Estimates for ideal, clean interfaces

ML-r2SCAN+rVV10 predicts that a film of AlN(11$\bar{2}$0) (P6$_{3}$mc) on ScAl$_{3}$N$_{4}$(010) (Cm) [wurtzite (11-20)] has a work of separation of 4.6 J/m^2. ML-r2SCAN+rVV10 gives Ag(001) deposited on InTaO$_{4}$($\bar{1}$11) (remark: this method failed a lab check: a work of adhesion's change between two substrates) a work of separation of 0.8 J/m^2. ML-r2SCAN+rVV10 gives Pb(001) on YB-ended YB2(11−21) (aluminium diboride structure) (remark: this method has passed no lab check, and failed one on pairs that react) a work of separation of 1.3 J/m^2. ML-r2SCAN+rVV10 predicts that a film of MoP(10$\bar{1}$0) (P$\bar{6}$m2) on BaCeO$_{3}$(010) (Pnma) (remark: this method failed a lab check: work of separation) has a work of separation of 1.6 J/m^2. ML-r2SCAN+rVV10 gives Pm-3m Pd3Sn(110) on Pnma Sr3GeO(100) (remark: this method failed a lab check: work of separation) a work of separation of 2.3 J/m^2. ML-r2SCAN+rVV10 predicts that Tl(0001) deposited on Ta-terminated tungsten carbide-type TaN(10$\bar{1}$1) (remark: this method has passed no lab check, and failed one on pairs that react) has a work of separation of 2.1 J/m^2. ML-r2SCAN+rVV10 gives a film of Pd$_{3}$Sn(111) (Pm$\bar{3}$m) on LaRu$_{2}$(111) (Fd$\bar{3}$m) a work of separation of 2.8 J/m^2. ML-r2SCAN+rVV10 predicts that a film of Ho(10$\bar{1}$0) (P6$_{3}$/mmc) on CaZnF$_{4}$(001) (I4$_{1}$/a) (remark: this method failed a lab check: work of separation) has a work of separation of 2.3 J/m^2. ML-r2SCAN+rVV10 predicts that a film of Hf$_{5}$Al$_{3}$N(10$\bar{1}$0) (P6$_{3}$/mcm) on MgGeAs$_{2}$(110) (I$\bar{4}$2d) (remark: this method failed a lab check: work of separation) has a work of separation of 2.2 J/m^2. ML-r2SCAN+rVV10 predicts that a film of Ta$_{2}$GaC(0001) (P6$_{3}$/mmc) on Ca$_{2}$PI(0001) (R$\bar{3}$m) (remark: this method failed a lab check: work of separation) has a work of separation of 0.6 J/m^2. ML-r2SCAN+rVV10 gives a film of LaZn(100) (Pm$\bar{3}$m) on BaSb$_{2}$O$_{6}$(10$\bar{1}$2) (P$\bar{3}$1m) (remark: this method failed a lab check: work of separation) a work of separation of 3.5 J/m^2. ML-r2SCAN+rVV10 predicts that a film of Fe(110) (Im$\bar{3}$m) on W(110) (Im$\bar{3}$m) has a work of separation of 5.4 J/m^2.